Surrogate-model predictions

estimated r2SCAN predicts that Cd migration by the vacancy mechanism in SiC [P63mc] (4H, on C's site, paired with a vacancy of C, charge +2) has an energy barrier for diffusion (excluding formation) of 4.76 eV.